ML-r2SCAN+rVV10 predicts that FeZr6Br15 (Im-3m) has a bulk elastic modulus of 31.1 GPa.